A fitted model's guesses for possibly hypothetical materials.

Calculations on V_Ba in Ba₄Al₂Si₂O₁₁ (space group C2) with ML-DD-RSH-CAM (remark: further charges may be stable) yield a (0/−) thermodynamic transition level above the valence band edge of 1.92 eV.
With ML-r²SCAN+U, we obtain for MnNi₃Ge₂(PO₄)₆ (space group P1) a hole effective mass of 16.6 m₀.
Calculations on Hf₂Be₂Te₁₀Pd₇ (space group P4̄m2) with ML-r²SCAN+rVV10 yield a predicted E_gap of 0.00 eV.
Calculations on Sc migration by the vacancy mechanism in ScN (space group Fm-3m) (charge: 3, path: the easiest) with ML-r²SCAN on a learned potential's paths yield a migration energy of 3.38 eV.
Calculations on Ta₃Ti on top of amorphous Al₂O₃ with ML-DFT-r2SCAN (remark: a learned potential made the glass) yield an unrelaxed work of adhesion of 3.46 J m⁻².
With ML-HSE06+SOC, we obtain for Si0.25Ge0.65625Sn0.09375/ZnSe on In0.25Ga0.75As(001) (remark: this method failed a lab check) a valence band offset (first layer relative to the second layer) of 1.36 eV.
Calculations on Pu₃ZrSc₅Pd₈ (space group P4/mmm) with ML-DFT-PBEsol yield an electron-phonon resistivity at 300 K of 50 μΩ-cm.
Calculations on tetragonal CoPt(001)/cubic MnO(100) with ML-r²SCAN+rVV10 with HSE06 band edges (remark: this method failed a lab check) yield an n-SBH of 1.26 eV.
With ML-DFT-r2SCAN, we obtain for a (010)-oriented surface of ZnZrN₂ (space group Cmc2₁) an ionization energy of 5.15 eV.
With ML-r²SCAN with HSE06 band edges, we obtain for ZrW₂/GaN(0001̄) (remark: this method failed a lab check) an n-SBH of 0.42 eV.
With ML-DFT-r2SCAN, we obtain for SrCa₅Be₆ (space group Cmmm) a predicted E_gap of 0.00 eV.
With ML-DFT-r2SCAN, we obtain for a (012)-oriented surface of ScHf₃Ir₂ (space group Pmc2₁) a surface energy of 1.92 J m⁻².
With ML-DD-RSH-CAM, we obtain for Sr on Na's site in Na2SrThTe4 (space group P1) (remark: further charges may be stable) a (+/0) thermodynamic transition level above the valence band edge of 2.28 eV.
Calculations on GaSi₃C₃N (space group R3m) with ML-DFT-HSE06 yield a predicted E_gap of 2.73 eV.
With ML-HSE06+SOC, we obtain for the junction between Si₀.₅₆₂₅Ge₀.₄₃₇₅ and GaAs₀.₇₅Sb₀.₂₅ on a (110) Ge substrate (remark: this method failed a lab check) a valence band offset (first layer relative to the second layer) of -0.17 eV.
With ML-DFT-r2SCAN, we obtain for a (101)-oriented surface of Sc₅Bi₄Te (space group I4/m) a surface energy of 0.75 J m⁻².